Surrogate-model predictions

[ML-estimated r²SCAN+rVV10] film of hexagonal NbSe2(0001) on orthorhombic LaYO3(110) (remark: this method failed a lab check: work of separation): ideal work of separation (W_sep) = 0.53 J/m²
[ML-estimated r²SCAN+rVV10] film of fcc Cu(110) on cubic In2O3(110) (remark: this method failed a lab check: work of separation): ideal work of separation (W_sep) = 2.1 J/m²
[ML-estimated r²SCAN+rVV10] film of monoclinic CuAl(001) on layered LiNbO2(0001) (remark: this method failed a lab check: work of separation): ideal work of separation (W_sep) = 0.97 J/m²
[ML-estimated r²SCAN+rVV10] P42/mnm MgF2(100) on P-4m2 CdZnTe2(100) [zincblende (110)]: ideal work of separation (W_sep) = 0.23 J/m²
[ML-estimated r²SCAN+rVV10] film of rhombohedral NiS(02-21) on tetragonal PdHg(110): ideal work of separation (W_sep) = 1.35 J/m²
[ML-estimated r²SCAN+rVV10] film of trigonal Ti3O(0001) on tetragonal CuAu(101): ideal work of separation (W_sep) = 4.08 J/m²
[ML-estimated r²SCAN+rVV10] Cmcm ScSi(111) on Fm-3m HfC(100): ideal work of separation (W_sep) = 2.17 J/m²
[ML-estimated r²SCAN+rVV10] film of cubic LaPt2(110) on FeB-type TiB(101): ideal work of separation (W_sep) = 3.7 J/m²